# Values estimated by a neural network for known or invented materials (not calculations)

Q: What does ML-GGA-PBEsol give for rhombohedral Zr3WC4 (space group No. 166)?
A: The predicted band gap is 0.00 eV.

Task: estimate the ML-r2SCAN meta-GGA result for ScMn4Nb3Ge4 (space group I4/m).
Answer: predicted band gap 0.00 eV